Approximate values: calculated results with some random noise added.

Estimated CBO (ZrO2 − InSb) for P21/c ZrO2(11-1) on F-43m InSb(100) (approximate r²SCAN+rVV10 with HSE06 band edges): about 1.11 eV.
With exchange and correlation described by approximate r²SCAN+rVV10 with HSE06 band edges, the VBO (SiC − GeAsSe) for a 4H SiC (11-20)/GeAsSe (001) heterostructure is about 0.5 eV.
The value we adopt for the approximate DFT-r2SCAN migration barrier ΔEm in all three dimensions (upper limit) of interstitial hydrogen diffusion in rutile tin dioxide (charge state +1) is about 1.43 eV.
Method: approximate DFT-r2SCAN; property: E_rel (lowest found at r = 4.85 Å, q = +1, zero at the nearest pair); structure: the nitrogen–vacancy complex (N_O–V_O) in baddeleyite (zirconia); value: about 0.3 eV.
For the carbon–germanium complex (C_N–Ge_Si) in beta-silicon nitride, the approximate DFT-r2SCAN E_rel (lowest found at r = 3.3 Å, q = -1, zero at the nearest pair) is 0.1 eV.
Based on approximate PBE0, the binding energy Eb ((Li_Ga-Li_i)⁰ from Li_Ga⁻ + Li_i⁺, positive means attraction) for Li on Ga's site next to interstitial Li in beta-Ga2O3 (C2/m) is estimated at 1.19 eV.
If approximate DFT-r2SCAN is used for the fluorine–vacancy complex (F_O–V_Al) in rhombohedral lanthanum aluminate (R-3c) (remark: the host may rearrange around F_O–v_Al(+2); the host may rearrange around F_O–v_Al(+1)), the resulting transition level ε(2+/+) measured from the VBM is -0.6 eV.
Note on crystalline PdW on amorphous ZrO2 with 2 O/nm² between them (remark: a learned potential made the glass): ideal work of separation with unrelaxed surfaces with approximate DFT-r2SCAN is 2.7 J/m².
Note on a CuAlS2 (110)/BaMg2As2 (0001) heterostructure: VBO (CuAlS2 − BaMg2As2) with approximate r²SCAN+rVV10 with HSE06 band edges is about -0.76 eV.
For the migration barrier ΔEm in all three dimensions (upper limit) of interstitial fluorine diffusion in θ-alumina (charge state -1), approximate DFT-r2SCAN yields about 2.60 eV.
For the tin–tellurium complex (Sn_In–Te_As) in CuAu-I ordered InGaAs2 (P-4m2, long-range-ordered alloy), the E_rel (lowest found at r = 4.8 Å, q = +2, zero at the nearest pair) expected from approximate DFT-r2SCAN is about -0.1 eV.
If you need the binding energy Eb ((F_O-Li_Be)²⁻ from F_O⁻ + Li_Be⁻, positive means attraction) for the fluorine–lithium complex (F_O–Li_Be) in wurtzite beryllium oxide (P63mc), approximate PBE0 gives -0.64 eV.
For a HfS2/HfSe2 heterobilayer, approximate r²SCAN+rVV10 with HSE06 band edges gives the CBO (HfS2 − HfSe2) as about 0.0 eV.
The predicted binding energy Eb (neutral defects, positive means attraction) for the carbon–fluorine complex (C_O–F_i) in m-hafnium oxide (remark: C_O–F_i can rearrange into a lower defect; the host may rearrange around F_i(0); F_i can rearrange into a lower defect), using approximate DFT-HSE06, is 3.3 eV.
Method: approximate DFT-HSE06; property: ΔE_seg (bulk Ge → interface); structure: the Cu interstitial at the interface between the Ge layer and the underlying Si0.25Ge0.75(001) (1.59×10¹⁴ cm⁻²) (remark: another sort of site lies lower; the alloy is an ordered stand-in); value: about -0.11 eV.
